To the reader: each result here is what a machine-learned model estimates the named functional would give, not a calculation or measurement. Some random noise has been added.

Our ML-estimated r²SCAN estimate of the interfacial segregation energy for an interface between LaGa2 and Si(110) containing a substitutional gallium atom (remark: an idealized interface) is -1.3 eV.
Method: ML-estimated r²SCAN+rVV10; property: relaxed adhesion energy (work per area to split the interface, minimized over which surface keeps the impurity); structure: Mo(110) on TaN(001) (rock salt structure) with 11.4 atoms of oxygen per square nanometre between them (remark: this method has passed no lab check, and failed one on pairs that react); value: about 1.81 J m⁻².
In this work, the work of separation after relaxation for the Ag(111)/TeO2(101) (paratellurite structure) interface after the addition of 4.6 atoms of carbon per square nanometre (remark: this method failed a lab check: a work of adhesion's change between two substrates) at the ML-estimated r²SCAN+rVV10 level is 0.4 J m⁻².
ML-estimated r²SCAN puts the interfacial work of separation for Cu(001) on TiSi-terminated Ti5Si3(10-11) (Mn5Si3 structure) with boron at a dose of 1.1e15 cm^-2 trapped beneath the film (remark: not checked against measurements) at 2.13 J m⁻².
